Surrogate-model predictions

{"compound": "Ba₃SnO (110) (Pm3̄m) on a NiSi₂ (110) (Fm3̄m) substrate", "method": "surrogate r2SCAN+rVV10", "work of separation [J/m²]": 1.22}